Machine-learning estimates, not calculations

1. NdS(100) [Fm-3m] deposited on SiGe(110) [F-43m]: ML-r²SCAN+rVV10 (remark: this method failed a lab check: work of separation) interface separation energy 1.42 J/m²
2. Hf(0001) coating on WSi2(110) (molybdenum disilicide type): ML-r²SCAN+rVV10 (remark: this method has passed no lab check, and failed one on pairs that react) work of interfacial separation per unit area 4.53 J/m²
3. CuZn(110) coating on K-terminated KMgF3(001) (cubic perovskite type): ML-r²SCAN+rVV10 (remark: this method failed a lab check: a work of adhesion's change between two substrates) work of interfacial separation per unit area 0.28 J/m²
4. BaMoO3(100) [Pm-3m] deposited on As2S3(010) [P2_1/c]: ML-r²SCAN+rVV10 (remark: this method failed a lab check: work of separation) interface separation energy 0.81 J/m²
5. Pd4Se(100) [P-42_1c] deposited on LaAlO3(110) [Pm-3m]: ML-r²SCAN+rVV10 (remark: this method failed a lab check: work of separation) interface separation energy 1.55 J/m²
6. Pm-3m NbO(100) on Pm-3m ScRh3(100): ML-r²SCAN+rVV10 interface separation energy 5.1 J/m²
7. YCu5(10-10) [P6/mmm] deposited on LaSF(101) [P4/nmm]: ML-r²SCAN+rVV10 (remark: this method failed a lab check: work of separation) interface separation energy 1.43 J/m²
8. Ga(010) coating on IrO2(110) (rutile type): ML-r²SCAN+rVV10 (remark: this method has passed no lab check, and failed one on pairs that react) work of interfacial separation per unit area 2.61 J/m²